crystal; symmetry; method; mean linear thermal expansion coefficient at 300 K from r2SCAN [ppm/°C]
Mg15SrO16; Cmmm; ML-r²SCAN, quasi-harmonic to first order; 12.1